Properties predicted by machine learning for real and hypothetical materials (not calculations).

TiTaF7 (space group P2_1); ML-r²SCAN+U; θ_D: 308 K